Properties predicted by machine learning:

Ru3Mg in P63/mmc, (10-10) surface | ML-r2SCAN | WF: 4.0 eV